Output of a DFT surrogate for real and hypothetical materials (not simulated directly)

Sc3GaPt8Au2 (space group C2/m); ML-r2SCAN; bulk resistivity at room temperature 18 μΩ-cm
Mg2S (space group P-62m); ML-r2SCAN; bulk resistivity at room temperature 41 μΩ-cm
Zn3Cu7Ni2 (space group I4/mmm); ML-r2SCAN; bulk resistivity at room temperature 4.3 μΩ-cm
InAuMnTe3 (space group Pnma); ML-PBEsol with spin–orbit coupling; bulk resistivity at room temperature 112 μΩ-cm